Estimated by a model fitted to DFT

Task: estimate the surrogate HSE result for Fe on Ga's site next to P on Ga's site in zinc-blende GaAs (space group F-43m).
Answer: pairing energy (Fe_{Ga}′ + P_{Ga}× ⇌ (Fe_{Ga}-P_{Ga})′, energy cost of separating the pair) 0.18 eV

Task: estimate the ML-estimated HSE result for Se on P's site next to interstitial C in zinc-blende InP (space group F-43m).
Answer: pairing energy (Se_{P}• + Cᵢ′ + e⁻ ⇌ (Se_{P}-Cᵢ)′, energy cost of separating the pair) 0.57 eV

Q: What does ML-predicted HSE give for an As-on-O substitution complexed with a Ti-on-Be substitution in wurtzite beryllium monoxide (space group P6₃mc, No. 186) (remark: shallow levels aren't counted)?
A: The (2+/+) level relative to the valence band maximum is 1.59 eV.

Task: estimate the estimated HSE result for a C-on-O substitution complexed with a Re-on-Zr substitution in hafnium zirconate (HfZrO₄) (space group Pc, No. 7) (alloy in an ordered configuration).
Answer: pairing energy (neutral defects, energy cost of separating the pair) 2.75 eV